Estimated by a model fitted to DFT

With surrogate r2SCAN+rVV10, we obtain for Pt3Ge2(100) on top of RbSmO2(10-14) (remark: this method failed a lab check: work of separation) a work of separation of 1.37 J/m².

With surrogate r2SCAN+rVV10, we obtain for Li(100) on top of HfN(100) a work of separation of 1.53 J/m².

With surrogate r2SCAN+rVV10, we obtain for NbSb2(10-1) on top of Pd2B(110) a work of separation of 1.67 J/m².

Calculations on Sc(0001)/Nb2O5(110) with surrogate r2SCAN+rVV10 (remark: this method failed a lab check: a work of adhesion's change between two substrates) yield a work of separation of 3.75 J/m².

With surrogate r2SCAN+rVV10, we obtain for AlGaN2(010) [wurtzite (10-10)] on top of RbAlF4(100) a work of separation of 0.89 J/m².

With surrogate r2SCAN+rVV10, we obtain for Sr2Ru3O10(100) on top of NdHg(110) a work of separation of 3.66 J/m².

With surrogate r2SCAN+rVV10, we obtain for Mg(0001) on top of MgBr2(0001) (remark: this method failed a lab check: work of separation) a work of separation of 0.15 J/m².

Calculations on Pbcn MgNb2O6(100) on R-3 CaPdF6(01-12) with surrogate r2SCAN+rVV10 yield a work of separation of 0.81 J/m².

With surrogate r2SCAN+rVV10, we obtain for P42/mnm MoO2(101) on P63mc MoN(10-11) a work of separation of 2.79 J/m².

With surrogate r2SCAN+rVV10, we obtain for VB2(10-12) on top of PaN(111) a work of separation of 4.02 J/m².

Calculations on TiRe(100) on top of Na2S(110) with surrogate r2SCAN+rVV10 (remark: this method failed a lab check: work of separation) yield a work of separation of 1.38 J/m².

With surrogate r2SCAN+rVV10, we obtain for NaI(100) on top of SrTe(100) a work of separation of 0.57 J/m².